Predictions of a model fitted to DFT

ML-r2SCAN+rVV10 run on Ag3VSe4 in No. 215 finished: phonon band center = 146 cm^-1
ML-r2SCAN run on BiAsTeSeS in No. 160 finished: phonon band center = 116 cm^-1
ML-r2SCAN run on Li4Ga3Ge3O12(BH4) in No. 218 finished: phonon band center = 560 cm^-1
ML-r2SCAN+U run on MnInVF6 in No. 5 finished: phonon band center = 234 cm^-1